{"compound": "tetragonal GaAu2Ca3", "space_group": "P4/mmm", "method": "ML-r2SCAN", "single-crystal elastic constant C66 [GPa]": 31}
{"compound": "monoclinic BiHf3S", "space_group": "P21/m", "method": "ML-r2SCAN+rVV10", "single-crystal elastic constant C66 [GPa]": 71}
{"compound": "KSb", "space_group": "P212121", "method": "ML-r2SCAN+rVV10", "single-crystal elastic constant C66 [GPa]": 9}
{"compound": "orthorhombic Ga4FCl6", "space_group": "Pmn21", "method": "ML-r2SCAN+rVV10", "single-crystal elastic constant C66 [GPa]": 7}
{"compound": "tetragonal Ga4Ba2As3P", "space_group": "P-4m2", "method": "ML-r2SCAN", "single-crystal elastic constant C66 [GPa]": 32}
{"compound": "orthorhombic Sn4PdSc3", "space_group": "Cmmm", "method": "ML-r2SCAN+rVV10", "single-crystal elastic constant C66 [GPa]": 40}
{"compound": "monoclinic PdBiO3", "space_group": "P21/m", "method": "ML-r2SCAN", "single-crystal elastic constant C66 [GPa]": 56}
{"compound": "MgCa2Si3O9", "space_group": "P-1", "method": "ML-r2SCAN", "single-crystal elastic constant C66 [GPa]": 57}
{"compound": "monoclinic Co4VSr4O11", "space_group": "C2/m", "method": "ML-r2SCAN+U", "single-crystal elastic constant C66 [GPa]": 65}
{"compound": "tetragonal Pd4AuIn5", "space_group": "P4/mmm", "method": "ML-r2SCAN", "single-crystal elastic constant C66 [GPa]": 39}
{"compound": "tetragonal GaFePd2", "space_group": "P4/mmm", "method": "ML-r2SCAN", "single-crystal elastic constant C66 [GPa]": 62}
{"compound": "tetragonal AuZn2Li3Sr6", "space_group": "P-4m2", "method": "ML-r2SCAN", "single-crystal elastic constant C66 [GPa]": 11}